At the ML-HSE06 level, Fe2Ge2O7 in C2/m, No. 12 shows a refraction index of 2.0.

At the ML-r²SCAN level, Rb4CdNb5O15Cl in P4 shows a refraction index of 2.1.

At the ML-PBEsol+U level, SrCaZnH2Cl6F4 in R-3, No. 148 shows a refraction index of 1.61.

At the ML-HSE06 level, InSnF5 in Immm shows a refraction index of 1.56.